# Approximate values from a learned model for materials that may not exist (not first-principles results)

SiS2(010) on hexagonal Si3N4(11-20) was studied in ML-r2SCAN+rVV10 with HSE06 band edges, where its ΔE_v (SiS2 relative to Si3N4) equals -0.2 eV.

Within ML-DFT (r2SCAN), AlIn2As3(112) surface (I-4m2, no. 119) is found to have a valence band maximum below the vacuum level of 5.3 eV.

Within ML-DFT (r2SCAN), ScIn7Ga8N16 (P3m1) (remark: without LO-TO splitting) is found to have a highest Γ-point phonon frequency of 705 cm⁻¹.

Al2Ni7O10(100) surface (P-1, no. 2) was studied in ML-r2SCAN+rVV10, where its valence band maximum below the vacuum level equals 5.0 eV.

Within ML-DFT (r2SCAN), Ba2LiNH2 (Pnma, no. 62) (300 K) is found to have a lattice thermal conductivity κ_pure of isotopically pure material of 2.1 W/(m K).

Manganese incorporated on the tantalum sublattice (Mn_Ta) in TaRhSr4O8 (Cmmm, no. 65) was studied in ML-r2SCAN with HSE06 band edges (remark: further charges may be stable), where its E(0/+1) - E_VBM equals 0.6 eV.

TaSn2GaO8(211) surface (P2/c, no. 13) was studied in ML-DFT (r2SCAN), where its valence band maximum below the vacuum level equals 7.4 eV.

Within ML-r2SCAN+rVV10, C12H14N2O2S (P21, no. 4) is found to have a m_e* of 6 m0.

Mn28Nb9Al2V2Ga3 (I-43m) was studied in ML-DFT (r2SCAN), where its K_0 equals 98 GPa.

GaAs0.75P0.25/InAs on AlAs(001) was studied in ML-HSE06+SOC (remark: this method failed a lab check), where its ΔE_c (InAs relative to GaAs0.75P0.25) equals -0.7 eV.

the AgZn/GaN(10-10) metal-semiconductor junction was studied in ML-DFT (r2SCAN), where its interface energy equals 1.4 J/m^2.

AgFe2Ca2 (Immm, no. 71) was studied in ML-DFT (r2SCAN), where its K_0 equals 51 GPa.

Within ML-DFT (r2SCAN), AlPtPdLa(010) surface (Imm2, no. 44) is found to have a surface energy γ of 1.2 J/m^2.

Within ML-r2SCAN+rVV10 with HSE06 band edges, the PtCoO2(0001)/YN(100) contact (remark: this method failed a lab check) is found to have an n-SBH of 0.1 eV.

RhTe2/SnO monolayer was studied in ML-r2SCAN+rVV10, where its ideal work of separation (unrelaxed) equals 0.3 J/m^2.

Within an ML model of the study of adsorption in HSE06 (starting from r2SCAN's structures), the (10-10) surface of ScMoC2 (P63/mmc) is found to have an E_ads(H) from HSE06 of -0.9 eV.

Within ML-r2SCAN+rVV10, Rh3BiTe2(310) surface (Cmcm, no. 63) is found to have a work function φ of 4.6 eV.

amorphous Hf68P24Mg8 oxide was studied in ML-r2SCAN+rVV10 (remark: a learned potential made the glass), where its Young's modulus (Y) equals 112 GPa.

Within ML-DFT (r2SCAN), Be6Zn4Si4Ge6Sb15P5 (Cm) is found to have a r2SCAN-calculated ε_inf of 14.

Within ML-r2SCAN+rVV10, Ca5KSb3 (P4/nmm, no. 129) is found to have an estimated E_g of 0.0 eV.

A dilute Ca solute in Al (Fm-3m, no. 225) was studied in ML-DFT (r2SCAN), where its ΔH_sol (elemental solute reference) equals 0.3 eV.

The (110) surface of CaSnF6 (Fm-3m) (from the bulk band edges) was studied in ML-hybrid DFT (HSE06), where its valence band maximum below the vacuum level equals 11.7 eV.

Sn2MnBa3S7O2(112) surface (I4/mmm, no. 139) (from the bulk band edges) was studied in ML-DFT (r2SCAN), where its valence band maximum below the vacuum level equals 5.2 eV.

Within ML-DFT (r2SCAN), GeP2 (Pbam) is found to have a r2SCAN-calculated ε_inf of 10.

Within ML-DFT (r2SCAN), Rh2CaO6 (Pnnm, no. 58) is found to have a total (electronic + ionic) dielectric constant of 32.

TiCoBi2O6 (C2/c, no. 15) was studied in ML-r2SCAN+U and PBEsol+U, where its optical permittivity ε_opt equals 7.2.

Within ML-r2SCAN+U and HSE06, PuNaCs2F6 (Fm-3m, no. 225) is found to have a total (electronic + ionic) dielectric constant of 8.

Within ML-r2SCAN with HSE06 band edges, interstitial antimony (Sb_i) in Cr3SbO6 (P2/c, no. 13) (at the chemical potential limit most favorable to the defect) (remark: further charges may be stable) is found to have a formation energy for E_F in the middle of the band gap of 5.4 eV.

amorphous Ge9As31Te22S38 (at.%) was studied in ML-r2SCAN+rVV10 (remark: a learned potential made the glass), where its Young's modulus (Y) equals 17 GPa.

Within ML-r2SCAN with HSE06 band edges, the Hf2Cu/GaN(10-10) metal-semiconductor junction (remark: this method failed a lab check) is found to have an n-SBH of 0.6 eV.

Within ML-r2SCAN+rVV10, Mg2Cs3Cl7 (I4/mmm, no. 139) is found to have a total (electronic + ionic) dielectric constant of 6.4.

Within ML-DFT (r2SCAN), Mn2Ca2P2N (R3m, no. 160) is found to have a K_0 of 72 GPa.